Machine-learning estimates, not calculations

{"formula": "delafossite PtCoO₂(0001) covered by hexagonal Cr₂AlC(0001)", "xc": "ML-estimated r²SCAN+rVV10", "work of separation [J/m²]": 7.55}
{"formula": "bcc Na(100) covered by cubic ScAl₃(111)", "xc": "ML-estimated r²SCAN+rVV10", "work of separation [J/m²]": 0.85}
{"formula": "orthorhombic TlF(100) covered by rhombohedral LaCuO₃(101̄4)", "xc": "ML-estimated r²SCAN+rVV10", "remark": "this method failed a lab check: work of separation", "work of separation [J/m²]": 0.49}
{"formula": "WC-type MoP(101̄0) covered by cubic LaSe(100)", "xc": "ML-estimated r²SCAN+rVV10", "work of separation [J/m²]": 2.3}
{"formula": "cubic DyH₂(111) covered by cubic LaZn(100)", "xc": "ML-estimated r²SCAN+rVV10", "work of separation [J/m²]": 1.47}
{"formula": "hexagonal ZrB₂(112̄0) covered by FeB-type ZrGe(010)", "xc": "ML-estimated r²SCAN+rVV10", "work of separation [J/m²]": 4.02}
{"formula": "cubic BaSnO₃(110) covered by orthorhombic Na₃AgO₂(110)", "xc": "ML-estimated r²SCAN+rVV10", "work of separation [J/m²]": 1.32}
{"formula": "tetragonal Ba₂ZnN₂(101) covered by rhombohedral BaSiF₆(112̄0)", "xc": "ML-estimated r²SCAN+rVV10", "work of separation [J/m²]": 0.41}
{"formula": "P21 Te2O5(10-1) on P-6m2 InSe(0001)", "xc": "ML-estimated r²SCAN+rVV10", "work of separation [J/m²]": 0.21}
{"formula": "P4/mbm YB4(100) on P6/mmm ThNi2(10-11)", "xc": "ML-estimated r²SCAN+rVV10", "work of separation [J/m²]": 2.67}
{"formula": "P63/mmc NiAs(10-10) on C2/m CuAl(11-2)", "xc": "ML-estimated r²SCAN+rVV10", "work of separation [J/m²]": 2}
{"formula": "hexagonal BaAgP(101̄0) covered by tetragonal Ni₃P(100)", "xc": "ML-estimated r²SCAN+rVV10", "remark": "this method failed a lab check: work of separation", "work of separation [J/m²]": 2.08}